Machine-learning estimates, not calculations

When Re on Hf's site next to a vacancy of O in monoclinic HfO2 is calculated with ML-estimated HSE06, the association energy for Re_Hf(+1) + v_O(+2) → Re_Hf–v_O(+3) is -0.31 eV.